Crystal & Symmetry & Theory & Shear modulus G [GPa] \\
\hline
PdNb₃Te₆ & C222₁ & ML-r2SCAN meta-GGA & 27.5 \\
Y₂Ti₃Si₂Pd₅Pt₇ & P4/mmm & ML-r2SCAN meta-GGA & 71 \\